Estimated by a model fitted to DFT

compound; case; functional; result
polar orthorhombic HfO2; Mg on Hf's site next to interstitial Mn; ML-predicted HSE06; complex binding energy for total charge 0 1.64 eV
hexagonal La2O3; B-on-La substitution with the Sn-on-La substitution as its nearest neighbour; ML-predicted HSE06; binding energy (positive if they attract) (Fermi level at mid-gap) 0.54 eV